# Properties predicted by machine learning for known or invented materials

According to ML-r²SCAN+U, CaCoF5 (C2/c) (remark: without LO-TO splitting) has a top zone-centre optical mode of 606 1/cm. At the ML-r²SCAN+rVV10 with HSE06 band edges level, Pm-3m HoRh(111) on I-42d SiO2(110) (remark: this method failed a lab check; 4f levels left out) shows a Schottky barrier height for electrons of 2.55 eV. At the ML-HSE level, monoclinic La₂ZnMnO₆ (C2/m) shows an electronic contribution to the dielectric constant of 5.28. At the ML-r²SCAN+rVV10 level, melt-quenched amorphous In–Ti–Te (7 at.% In, 2 at.% Ti and 91 at.% Te) (remark: a learned potential made the glass) shows a density (d) of 5.74 g/cm³. At the ML-r²SCAN+rVV10 level, K(110) on Ga2O3(11−20) (corundum structure) (remark: this method failed a lab check) shows a work of separation W_sep of 1.08 J m-2. At the ML-r²SCAN level, the (213̄0) face of hexagonal Hf₅IrBi₃ (P6₃/mcm) shows an E_surf of 0.89 J m-2. At the ML-HSE06 with spin–orbit coupling level, the junction between InP and Ga₀.₅₆₂₅Al₀.₄₃₇₅As, strained to AlAs₀.₅₅Sb₀.₄₅ (001) (remark: this method failed a lab check) shows an E_c(Al₀.₄₃₇₅Ga₀.₅₆₂₅As) - E_c(InP) of 0.33 eV. According to an ML model of a dielectric-dependent hybrid with spin–orbit coupling, the junction between Ca₀.₅Pb₀.₅Zr₀.₂₅Ti₀.₇₅O₃ and PbTiO₃, strained to BiAl₀.₂₅Sc₀.₇₅O₃ (001) (remark: this method failed a lab check) has an E_c(PbTiO₃) - E_c(Ca₀.₅Pb₀.₅Zr₀.₂₅Ti₀.₇₅O₃) of -0.15 eV. At the ML-r²SCAN level, WGe2 on SiGe(110) shows an interfacial energy γ of 1.12 J m-2. According to ML-BEEF-vdW, on RPBE's structures, the (001) face of orthorhombic Cd₃PI₃ (Cmc2₁) has an E_ads of COOH (BEEF-vdW) of 0.62 eV. According to ML-r²SCAN+rVV10, amorphous Ge91Mg9 oxide (remark: a learned potential made the glass) has a density (d) of 3.74 g/cm³. According to ML-r²SCAN, monoclinic K₅Y₂Si₄O₁₃F (P2₁/m) has an electronic contribution to the dielectric constant of 2.64. At the ML-r²SCAN+rVV10 level, melt-quenched amorphous NbYOx (Nb:Y = 96:4) (remark: a learned potential made the glass) shows a ΔE_f of -2.88 eV/atom. At the ML-r²SCAN+rVV10 with HSE06 band edges level, HfSe₂(0001) covered by In₂O₃(110) shows an E_v(In₂O₃) - E_v(HfSe₂) of -0.89 eV. According to ML-r²SCAN, melt-quenched amorphous GaSrOx (Ga:Sr = 84:16) (remark: a learned potential made the glass) has an estimated E_g (with band tails) of 3.26 eV. At the ML-r²SCAN and r²SCAN+rVV10 level, Tl3As4RhS10 (R3) shows a static k value of 16.4. At the ML-HSE level, a boron vacancy in monoclinic B₂₉N₇ (Cm) (remark: further charges may be stable) shows a (0/−1) acceptor level above the valence band of 0.95 eV. According to ML-r²SCAN, the Bi₃Ba/a-HfO₂ interface (remark: a learned potential made the glass) has an unrelaxed interfacial separation energy per unit area of 1.40 J m-2. According to ML-r²SCAN, the (121) face of orthorhombic LaPtO₃ (Pnma) has a WF of 5.03 eV. At the ML-r²SCAN+rVV10 level, double-layer Ta₂Pd₃Te₅ (remark: this method failed a lab check) shows an ideal work of separation of 0.355 J m-2. At the ML-r²SCAN level, CoRhS4 (P21/c) shows an estimated E_gap of 0.00 eV. According to ML-r²SCAN+rVV10 with HSE06 band edges, the Zr-terminated CaZrO₃(010)/Zn(0001) interface has a Schottky barrier height for electrons of 2.07 eV. According to ML-r²SCAN, the (11-26) surface of CaPdF6 (R-3m) (from the bulk band edges) has an ionisation energy of 9.37 eV. At the ML-BEEF-vdW, on RPBE's structures level, the (210) surface of Nb3V2Ag5Rh5 (F-43m) shows an E_ads(N) from BEEF-vdW of -1.39 eV.